Estimated by a model fitted to DFT

Q: What does surrogate HSE06 hybrid DFT give for the Hf_{Si}-Li_{Si} complex in alpha-quartz SiO2 [P3221] (remark: shallow levels aren't counted)?
A: The transition level above valence band (-1/-2) is 4.46 eV.

Task: estimate the estimated HSE06 hybrid DFT result for the Na_{Zn}-Cr_{i} complex in ZnTe (remark: shallow levels aren't counted).
Answer: transition level above valence band (0/-1) 1.34 eV

Task: estimate the ML-HSE06 hybrid DFT result for As on O's site next to Ni on Hf's site in monoclinic HfO2 [P21/c].
Answer: binding energy (positive if they attract) (As_O(+5) + Ni_Hf(0) → As_O–Ni_Hf(+5)) 3.56 eV

Task: estimate the ML-predicted r2SCAN meta-GGA result for lanthanum interstitial migration in cubic CaF2 [Fm-3m] (fluorite-type, q = +3).
Answer: migration barrier 3.05 eV